Surrogate-model predictions

Mn2Au(001) [I4/mmm] on YOF(0001) [R-3m] by estimated r2SCAN+rVV10 (remark: this method failed a lab check: work of separation) -> separation work 0.66 J/m^2
RuSi(100) [P2_13] on SrSi6N8(100) [Imm2] by estimated r2SCAN+rVV10 -> separation work 2.58 J/m^2
Co2MnSi(110) [Fm-3m] on Ta(100) [Im-3m] by estimated r2SCAN+rVV10 -> separation work 4.23 J/m^2
PbBi2S4(001) [Pnma] on SiO2(100) [P4_12_12] by estimated r2SCAN+rVV10 -> separation work 1.79 J/m^2
YPo(100) [Fm-3m] on NbP(101) [I4_1md] by estimated r2SCAN+rVV10 -> separation work 2.46 J/m^2
P-3m1 PtTe2(0001) on Fm-3m Co2MnSi(111) by estimated r2SCAN+rVV10 -> separation work 2.59 J/m^2
Al(001) on OsO2(110) by estimated r2SCAN+rVV10 (remark: this method has passed no lab check, and failed one on pairs that react) -> ideal work of separation (W_sep) 3.09 J/m^2
Ta2Ni(110) [I4/mcm] on Pt(111) [Fm-3m] by estimated r2SCAN+rVV10 -> separation work 6.16 J/m^2
P6/mmm HfB2(10-11) on Fm-3m VN(100) by estimated r2SCAN+rVV10 -> separation work 2.91 J/m^2
CdSnAs2(110) [I-42d] on CdSe(11-20) [P6_3mc] by estimated r2SCAN+rVV10 -> separation work 0.47 J/m^2
LuIr2(111) [Fd-3m] on CoSi(111) [P2_13] by estimated r2SCAN+rVV10 -> separation work 4.03 J/m^2
Pt2Si(101) [I4/mmm] on CaCrO4(101) [I4_1/amd] by estimated r2SCAN+rVV10 (remark: this method failed a lab check: work of separation) -> separation work 0.64 J/m^2
P21/m Nb2Se3(10-1) on Im-3m Nb(100) by estimated r2SCAN+rVV10 -> separation work 2.57 J/m^2
Pd(111) on ThO2(110) by estimated r2SCAN+rVV10 (remark: this method failed a lab check: a work of adhesion's change between two substrates) -> ideal work of separation (W_sep) 1.38 J/m^2
P42/mnm RuO2(100) on Pm-3m HfRu(100) by estimated r2SCAN+rVV10 -> separation work 5.29 J/m^2
TiH2(112) [I4/mmm] on TiN(100) [Fm-3m] by estimated r2SCAN+rVV10 -> separation work 2.68 J/m^2
Cmcm Pd3S(001) on Cmcm TiSi2(010) by estimated r2SCAN+rVV10 -> separation work 3.4 J/m^2
Co2MnSi(110) [Fm-3m] on AuZn(111) [Pm-3m] by estimated r2SCAN+rVV10 -> separation work 2.66 J/m^2
Pd(111) on HfN(110) by estimated r2SCAN+rVV10 (remark: this method has passed no lab check, and failed one on pairs that react) -> ideal work of separation (W_sep) 4.21 J/m^2
Rh(001) on MgTiO3(10−14) by estimated r2SCAN+rVV10 (remark: this method failed a lab check: a work of adhesion's change between two substrates) -> ideal work of separation (W_sep) 1.34 J/m^2
Fm-3m Ni(111) on Cmc21 Si2N2O(110) by estimated r2SCAN+rVV10 (remark: this method failed a lab check: work of separation) -> separation work 2.02 J/m^2
Cu3TaTe4(100) [P-43m] on KYS2(10-14) [R-3m] by estimated r2SCAN+rVV10 -> separation work 0.69 J/m^2
BaMg2As2(0001) [P-3m1] on GeO2(101) [P4_2/mnm] by estimated r2SCAN+rVV10 -> separation work 1.06 J/m^2
Pm-3m NdCd(110) on P6/mmm LaZn5(0001) by estimated r2SCAN+rVV10 -> separation work 2.27 J/m^2